Q: What does ML-r2SCAN+rVV10 give for an In(101) coating on ilmenite-structured MgTiO3(10−14) (remark: this method failed a lab check)?
A: The work of separation is 0.51 J/m².

Task: estimate the ML-r2SCAN+rVV10 result for an Ag(111) coating on rock salt-structured TaC(001) (remark: this method failed a lab check).
Answer: work of separation 1.69 J/m²

Task: estimate the ML-r2SCAN+rVV10 result for a Li(110) coating on Zr-terminated orthorhombic perovskite-structured CaZrO3(010) (remark: this method failed a lab check).
Answer: work of separation 1.27 J/m²

Q: What does ML-r2SCAN+rVV10 give for Mo(110) on TiO2-ended BaTiO3(001) (cubic perovskite structure) (remark: this method failed a lab check)?
A: The work of separation is 2.52 J/m².